Estimated by a model fitted to DFT

ML-estimated r²SCAN+rVV10 gives hexagonal YGa$_2$(10$\bar{1}$1) on top of tetragonal Ga$_2$AsP(100) [zincblende (110)] (remark: this method failed a lab check: work of separation) a work of separation of 1.5 J/m².

ML-estimated r²SCAN+rVV10 predicts that tetragonal TaAs(101) on top of rhombohedral B$_6$P(01$\bar{1}$2) (remark: this method failed a lab check: work of separation) has a work of separation of 2.7 J/m².

ML-estimated r²SCAN+rVV10 predicts that Fm-3m CaSe(100) on P4/nmm SnO(001) has a work of separation of 0.3 J/m².

ML-estimated r²SCAN+rVV10 gives hexagonal Hf(10$\bar{1}$1) on top of tetragonal Mo$_5$Ge$_3$(101) a work of separation of 4.2 J/m².

ML-estimated r²SCAN+rVV10 predicts that monoclinic Nb$_2$Se$_3$(10$\bar{1}$) on top of cubic CoSi(110) has a work of separation of 0.7 J/m².

ML-estimated r²SCAN+rVV10 predicts that hexagonal SrCuAs(11$\bar{2}$0) on top of orthorhombic GeS(100) has a work of separation of 0.8 J/m².

ML-estimated r²SCAN+rVV10 predicts that cubic YH$_2$(111) on top of tetragonal V$_5$Si$_3$(110) has a work of separation of 2.3 J/m².

ML-estimated r²SCAN+rVV10 predicts that cubic LaPt$_2$(100) on top of orthorhombic InS(100) (remark: this method failed a lab check: work of separation) has a work of separation of 2.1 J/m².

ML-estimated r²SCAN+rVV10 predicts that cubic Pd$_{13}$Te$_3$(111) on top of tetragonal NbRu(111) has a work of separation of 4.8 J/m².

ML-estimated r²SCAN+rVV10 gives hexagonal AcCl$_3$(10$\bar{1}$0) on top of tetragonal Sm$_2$O$_2$Te(103) a work of separation of 0.5 J/m².

ML-estimated r²SCAN+rVV10 gives cubic Nb$_3$Te(111) on top of hexagonal MnTe(0001) (remark: this method failed a lab check: work of separation) a work of separation of 1.8 J/m².

ML-estimated r²SCAN+rVV10 gives orthorhombic Te$_2$SO$_7$(010) on top of cubic RbAu(110) a work of separation of 0.4 J/m².

ML-estimated r²SCAN+rVV10 gives monoclinic TiO(20$\bar{1}$) on top of cubic YPt$_3$(100) a work of separation of 4.2 J/m².

ML-estimated r²SCAN+rVV10 gives tetragonal RuO$_2$(100) on top of cubic V(110) a work of separation of 6.3 J/m².

ML-estimated r²SCAN+rVV10 predicts that hexagonal Ti$_2$GaC(0001) on top of hexagonal BaAl$_2$O$_4$(10$\bar{1}$0) (remark: this method failed a lab check: work of separation) has a work of separation of 2.4 J/m².

ML-estimated r²SCAN+rVV10 predicts that Ni(001) on GaN(11−20) (wurtzite structure) (remark: this method failed its lab check) has a work of separation of 2.7 J/m².

ML-estimated r²SCAN+rVV10 gives tetragonal WSi$_2$(001) on top of cubic SnF$_3$(100) (remark: this method failed a lab check: work of separation) a work of separation of 0.9 J/m².

ML-estimated r²SCAN+rVV10 gives Pm-3m LaZn(110) on P-6m2 WC(10-11) a work of separation of 3.1 J/m².

ML-estimated r²SCAN+rVV10 predicts that cubic HfRu(111) on top of hexagonal Ta$_5$N$_6$(0001) has a work of separation of 3.6 J/m².

ML-estimated r²SCAN+rVV10 predicts that cubic Nb$_3$Au(100) on top of tetragonal CaHCl(001) (remark: this method failed a lab check: work of separation) has a work of separation of 0.6 J/m².

ML-estimated r²SCAN+rVV10 predicts that rhombohedral Bi$_4$Se$_3$(0001) on top of cubic YPt$_2$(100) has a work of separation of 1.6 J/m².

ML-estimated r²SCAN+rVV10 predicts that cubic BAs(111)B on top of trigonal MgAl$_2$C$_2$(0001) has a work of separation of 2.4 J/m².

ML-estimated r²SCAN+rVV10 predicts that rhombohedral Bi$_3$Se$_4$(0001) on top of orthorhombic CdP$_2$(100) (remark: this method failed a lab check: work of separation) has a work of separation of 0.4 J/m².

ML-estimated r²SCAN+rVV10 predicts that tetragonal Nb$_4$O$_5$(100) on top of cubic Na$_2$O(110) (remark: this method failed a lab check: work of separation) has a work of separation of 2.2 J/m².

ML-estimated r²SCAN+rVV10 predicts that cubic VN(100) on top of cubic Th(111) has a work of separation of 2.5 J/m².

ML-estimated r²SCAN+rVV10 predicts that cubic LiZn(100) on top of cubic TiRu(100) has a work of separation of 3.8 J/m².

ML-estimated r²SCAN+rVV10 gives tetragonal NbIr(101) on top of cubic Pt(110) a work of separation of 4.8 J/m².

ML-estimated r²SCAN+rVV10 predicts that Fm-3m Na2Se(110) on R-3m BaSiF6(10-10) has a work of separation of 0.5 J/m².

ML-estimated r²SCAN+rVV10 predicts that tetragonal Zr$_2$Si(101) on top of orthorhombic Ru$_4$Si$_3$(001) has a work of separation of 3.9 J/m².

ML-estimated r²SCAN+rVV10 predicts that cubic YB$_6$(111) on top of hexagonal Pt$_2$Si$_3$(0001) has a work of separation of 2.1 J/m².

ML-estimated r²SCAN+rVV10 predicts that hexagonal La(0001) on top of cubic ZrMo$_2$(100) has a work of separation of 3.1 J/m².

ML-estimated r²SCAN+rVV10 predicts that rhombohedral Ba$_2$BiSbO$_6$(0001) on top of cubic Ar(111) has a work of separation of 0.2 J/m².